compound & space group & theory & intrinsic resistivity at 300 K [μΩ·cm] \\
\hline
monoclinic Sr2MnReO6 & P21/c, No. 14 & ML-GGA-PBEsol & 91 \\
cubic Fe3RhCo & Pm-3m, No. 221 & ML-GGA-PBEsol & 4.19 \\
hexagonal Pd5Ir & P-62m, No. 189 & ML-GGA-PBEsol & 23.9 \\
Ni3Sn4 & C2/m & ML-r²SCAN & 12.4 \\
monoclinic Ca6In10Pd8Au3 & C2/m, No. 12 & ML-r²SCAN & 27.0 \\
trigonal Ca2La8Mg3Cu6 & P3m1, No. 156 & ML-r²SCAN & 169 \\
LaHfO2 & I41/amd & ML-r²SCAN & 42.8 \\
orthorhombic Zr3Zn11 & Immm, No. 71 & ML-r²SCAN & 42.1 \\
cubic SrCaNi2H6 & Fm-3m, No. 225 & ML-GGA-PBEsol & 4.03 \\
monoclinic SrCu2Sn2 & C2/m, No. 12 & ML-PBEsol+SOC & 18.2 \\
cubic Nb2TiAl & Fm-3m, No. 225 & ML-r²SCAN & 59 \\
In3Sb2 & P-3m1 & ML-GGA-PBEsol & 40.7 \\
CaLa9Al12Pd & Im-3m & ML-r²SCAN & 101 \\
hexagonal Na7Ag7SbPd12Se16 & P-6m2, No. 187 & ML-r²SCAN & 99 \\
orthorhombic ThPd & Cmcm, No. 63 & ML-r²SCAN & 19.9 \\
tetragonal BaRu2Pt2 & I4/mmm, No. 139 & ML-r²SCAN & 34.2 \\